Predictions of a model fitted to DFT for known or invented materials

Calculations on tetragonal TlHg3TiTa3O14 in #81 with ML-r²SCAN yield a κL (avg., isotopically pure, 300 K, r2SCAN-BTE) of 1.76 W/m-K.